* Ba2MgAl2 (C2/m): ML-r2SCAN meta-GGA estimated band gap 0.00 eV
* CaP (10-10) [P-62m] deposited on Al (111) [Fm-3m]: ML-r²SCAN+rVV10 (remark: this method failed a lab check) work of separation 1.53 J/m²